Properties predicted by machine learning for real and hypothetical materials

ML-r2SCAN run on Hf-Zr-Rh compound Hf3Zr2Rh3 [Immm, No. 71] finished: D(EF) = 0.687 per eV per atom
ML-r2SCAN run on tantalum tungsten carbide (Ta5WC3) [P3m1, No. 156] finished: net magnetic moment μ = 0.000 μB per atom